- Pt (Fm-3m, #225), W as a dilute alloying solute: ML-r²SCAN heat of solution from its element -1.91 eV
- Rh (Im-3m), dilute In solute: ML-r²SCAN heat of solution from its element -0.50 eV